Properties predicted by machine learning for real and hypothetical materials:

- MnRu in contact with a-HfO₂: ML-DFT (r2SCAN) (remark: a learned potential made the glass) unrelaxed work of separation 2.15 J/m²